Surrogate-model predictions

AgMg(110)–TaN-ended TaN(11−21) (ε-TaN type) interface
functional: estimated r2SCAN+rVV10
remark: this method has passed no lab check, and failed one on pairs that react
reversible work per unit area to separate the interface into two free surfaces: 2.16 J m⁻²

film of Pm-3m ErMg(100) on R3m MoS<sub>2</sub>(0001)
functional: estimated r2SCAN+rVV10
remark: this method failed a lab check: work of separation
work per unit area to separate the interface into two free surfaces: 2.03 J m⁻²

P63/mmc Ru(0001) on Im-3m Ta(111)
functional: estimated r2SCAN+rVV10
work per unit area to separate the interface into two free surfaces: 5.07 J m⁻²

film of Pm-3n V<sub>3</sub>Sb(100) on Pm-3m FeNi<sub>3</sub>(100)
functional: estimated r2SCAN+rVV10
work per unit area to separate the interface into two free surfaces: 4.65 J m⁻²

film of Fd-3m ZrW<sub>2</sub>(110) on P6<sub>3</sub>/mmc Ta<sub>2</sub>AlC(0001)
functional: estimated r2SCAN+rVV10
work per unit area to separate the interface into two free surfaces: 4.98 J m⁻²

film of R-3m Ba<sub>3</sub>As<sub>2</sub>O<sub>8</sub>(0001) on C2/m NiPS<sub>3</sub>(001)
functional: estimated r2SCAN+rVV10
work per unit area to separate the interface into two free surfaces: 0.37 J m⁻²

Cu<sub>3</sub>Au(111)–thortveitite-structured Sc<sub>2</sub>Si<sub>2</sub>O<sub>7</sub>(110) interface
functional: estimated r2SCAN+rVV10
remark: this method failed a lab check: a work of adhesion's change between two substrates
reversible work per unit area to separate the interface into two free surfaces: 0.79 J m⁻²

film of Pnma SnSe(100) on P6<sub>3</sub>mc BeO(0001)B
functional: estimated r2SCAN+rVV10
work per unit area to separate the interface into two free surfaces: 0.7 J m⁻²

film of P6<sub>3</sub>mc CdSe(11-20) on I4<sub>1</sub>/a SrWO<sub>4</sub>(101)
functional: estimated r2SCAN+rVV10
work per unit area to separate the interface into two free surfaces: 0.46 J m⁻²

Pnnm CuSe2(101) on P63/mmc Ti2GaN(10-11)
functional: estimated r2SCAN+rVV10
work per unit area to separate the interface into two free surfaces: 2.83 J m⁻²

film of Pnnm Pd<sub>2</sub>B(110) on P4<sub>2</sub>/nmc Nb<sub>4</sub>O<sub>5</sub>(100)
functional: estimated r2SCAN+rVV10
work per unit area to separate the interface into two free surfaces: 3.03 J m⁻²

film of Pm-3m YPd<sub>3</sub>(100) on I-42d CdGeAs<sub>2</sub>(100)
functional: estimated r2SCAN+rVV10
remark: this method failed a lab check: work of separation
work per unit area to separate the interface into two free surfaces: 2.43 J m⁻²